Approximate values from a learned model for materials that may not exist

Ge₂In₃La₃Si (P6̄2m) by ML-DFT (r2SCAN) => wavelength of the dip in R(λ) 544 nm
CdF₇MoTl (Cmcm) by ML-r2SCAN+U => mean-field transition temperature TMF 2.70 K